Machine-learning estimates, not calculations

According to ML-estimated r²SCAN+rVV10, trigonal SiO₂(101̄1) on a KLaO₂(101̄4) substrate has a work of separation of 2 J/m².
According to ML-estimated r²SCAN+rVV10, Fm-3m Co(110) on Fm-3m MgS(100) (remark: this method failed a lab check: work of separation) has a work of separation of 1.6 J/m².
At the ML-estimated r²SCAN+rVV10 level, YbHg(111) on a LuMg(100) substrate shows a work of separation of 2.3 J/m².
According to ML-estimated r²SCAN+rVV10, CoSn₂(110) on a Ni₃C(101̄4) substrate has a work of separation of 3.4 J/m².
At the ML-estimated r²SCAN+rVV10 level, Ti₅Si₃(101̄0) on an YNi₂(110) substrate shows a work of separation of 4.7 J/m².
According to ML-estimated r²SCAN+rVV10, β-Co(110) on a ferroelectric orthorhombic HfO₂(110) substrate (remark: this method failed a lab check: work of separation) has a work of separation of 2.4 J/m².
According to ML-estimated r²SCAN+rVV10, YH₂(110) on a BaWO₄(101) substrate (remark: this method failed a lab check: work of separation) has a work of separation of 1.1 J/m².
At the ML-estimated r²SCAN+rVV10 level, the Pd(001)–WO₃(1̄01) interface (remark: this method failed a lab check: a work of adhesion's change between two substrates) shows a work of separation of 0.7 J/m².
At the ML-estimated r²SCAN+rVV10 level, Ti₂InN(0001) on a Pd₃S(111) substrate shows a work of separation of 4.7 J/m².
According to ML-estimated r²SCAN+rVV10, Rh(111) on a Sc₅Si₃(0001) substrate has a work of separation of 4.3 J/m².
According to ML-estimated r²SCAN+rVV10, PrMg₂(110) on a HfB₂(101̄1) substrate has a work of separation of 2.8 J/m².
According to ML-estimated r²SCAN+rVV10, CuInO₂(112̄0) on a PbClF(001) substrate has a work of separation of 0.4 J/m².
According to ML-estimated r²SCAN+rVV10, ZrRh₃(100) on a hexagonal GaN(101̄0) substrate (remark: this method failed a lab check: work of separation) has a work of separation of 2.9 J/m².
According to ML-estimated r²SCAN+rVV10, Pnma TlAgTe(001) on P-6m2 GaSe(0001) has a work of separation of 0.2 J/m².
At the ML-estimated r²SCAN+rVV10 level, Y₃Ge₅(010) on a ThN(100) substrate shows a work of separation of 1.6 J/m².
At the ML-estimated r²SCAN+rVV10 level, P63/mmc Ti2AlN(10-10) on P-3m1 TiSe2(0001) shows a work of separation of 1.1 J/m².